Estimated by a model fitted to DFT

formula, theory, remark, result
KMgH₃(100) (Pm3̄m) with a Ni₃S₂(101̄1) (R32) overlayer, estimated r2SCAN+rVV10, this method failed a lab check: work of separation, ideal work of separation (W_sep) 0.7 J m-2
RuAs₂(010) (Pnnm) with a BaHCl(001) (P4/nmm) overlayer, estimated r2SCAN+rVV10, -, ideal work of separation (W_sep) 0.3 J m-2
MgSiAs₂(001) (I4̄2d) with a MnGa(001) (P4/mmm) overlayer, estimated r2SCAN+rVV10, this method failed a lab check: work of separation, ideal work of separation (W_sep) 2.5 J m-2
HfS₂(0001) (P3̄m1) with a TaIr₃(111) (Pm3̄m) overlayer, estimated r2SCAN+rVV10, this method failed a lab check: work of separation, ideal work of separation (W_sep) 1.3 J m-2
Zn(0001)/SnO(001) stack, estimated r2SCAN+rVV10, this method failed a lab check: a work of adhesion's change between two substrates, separation work 0.4 J m-2
I4/mmm Ba2SnO4(001) on C2/m Ga4GeO8(001), estimated r2SCAN+rVV10, -, ideal work of separation (W_sep) 1 J m-2
BaSnF₆(112̄0) (R3̄) with a MnF₂(100) (P4₂/mnm) overlayer, estimated r2SCAN+rVV10, -, ideal work of separation (W_sep) 0.5 J m-2
SrSe(100) (Fm3̄m) with a ZrC(100) (Fm3̄m) overlayer, estimated r2SCAN+rVV10, this method failed a lab check: work of separation, ideal work of separation (W_sep) 0.6 J m-2
Pmn21 Cu2CdGeS4(010) on P63/mmc WS2(0001), estimated r2SCAN+rVV10, -, ideal work of separation (W_sep) 0.2 J m-2
Fm-3m La(111) on P63/mmc TaS2(0001), estimated r2SCAN+rVV10, -, ideal work of separation (W_sep) 2.6 J m-2
I-4 Ni3P(101) on Fd-3m C(111), estimated r2SCAN+rVV10, this method failed a lab check: work of separation, ideal work of separation (W_sep) 4.8 J m-2
Ag₂BaGeS₄(001) (I4̄2m) with a Zn(0001) (P6₃/mmc) overlayer, estimated r2SCAN+rVV10, this method failed a lab check: work of separation, ideal work of separation (W_sep) 0.6 J m-2
Fe(110)/corundum-structured Al₂O₃(0001) stack, estimated r2SCAN+rVV10, this method failed a lab check: a work of adhesion's change between two substrates, separation work 1.6 J m-2
SrMg₂As₂(0001) (P3̄m1) with an Ag₅SbS₄(010) (Cmc2₁) overlayer, estimated r2SCAN+rVV10, -, ideal work of separation (W_sep) 0.5 J m-2
Mg₂Ge(110) (Fm3̄m) with a K(110) (Im3̄m) overlayer, estimated r2SCAN+rVV10, this method failed a lab check: work of separation, ideal work of separation (W_sep) 0.7 J m-2
VTc(111) (Pm3̄m) with a CuAu₃(111) (Pm3̄m) overlayer, estimated r2SCAN+rVV10, -, ideal work of separation (W_sep) 3.6 J m-2
Ca(100) (Fm3̄m) with a HfIr₃(111) (Pm3̄m) overlayer, estimated r2SCAN+rVV10, -, ideal work of separation (W_sep) 2.6 J m-2
SrHg(110) (Pm3̄m) with a Re(0001) (P6₃/mmc) overlayer, estimated r2SCAN+rVV10, -, ideal work of separation (W_sep) 2.3 J m-2
SiO₂(101) (P4₁2₁2) with a ScPt₃(111) (Pm3̄m) overlayer, estimated r2SCAN+rVV10, this method failed a lab check: work of separation, ideal work of separation (W_sep) 2.5 J m-2
AgCuS(110) (Cmcm) with an Yb(110) (Fm3̄m) overlayer, estimated r2SCAN+rVV10, this method failed a lab check: work of separation, ideal work of separation (W_sep) 2.3 J m-2
CsPbBr₃(010) (Pnma) with a SrCaSn(001) (Pnma) overlayer, estimated r2SCAN+rVV10, -, ideal work of separation (W_sep) 1.1 J m-2
C2/m TaAs2(20-1) on Fm-3m NbN(100), estimated r2SCAN+rVV10, -, ideal work of separation (W_sep) 1.6 J m-2
NaLuS₂(101̄4) (R3̄m) with a K(110) (Im3̄m) overlayer, estimated r2SCAN+rVV10, this method failed a lab check: work of separation, ideal work of separation (W_sep) 0.4 J m-2
NaScO₂(101̄4) (R3̄m) with a KBr(100) (Fm3̄m) overlayer, estimated r2SCAN+rVV10, -, ideal work of separation (W_sep) 0.3 J m-2
Sr₂NI(112̄0) (R3̄m) with an Yb(100) (Fm3̄m) overlayer, estimated r2SCAN+rVV10, this method failed a lab check: work of separation, ideal work of separation (W_sep) 0.8 J m-2
I4/mmm Pa(110) on Pm-3m Fe4N(111), estimated r2SCAN+rVV10, -, ideal work of separation (W_sep) 4.5 J m-2
SrS(100) (Fm3̄m) with a LiI(110) (Fm3̄m) overlayer, estimated r2SCAN+rVV10, -, ideal work of separation (W_sep) 0.3 J m-2
ZrPtGe(101) (Pnma) with a LuMg(110) (Pm3̄m) overlayer, estimated r2SCAN+rVV10, -, ideal work of separation (W_sep) 3.1 J m-2
Fm-3m Cu(110) on Fd-3m TiW(111) [bcc (111)], estimated r2SCAN+rVV10, -, ideal work of separation (W_sep) 3.9 J m-2
F-43m SiC(111)B on P63mc AlN(0001)B, estimated r2SCAN+rVV10, -, ideal work of separation (W_sep) 3.4 J m-2
Fd-3m LaNi2(110) on P63/mmc Ti2GaN(0001), estimated r2SCAN+rVV10, -, ideal work of separation (W_sep) 3.8 J m-2
Ge₄As₂Te₇(0001) (R3̄m) with a ScS(100) (Fm3̄m) overlayer, estimated r2SCAN+rVV10, this method failed a lab check: work of separation, ideal work of separation (W_sep) 0.8 J m-2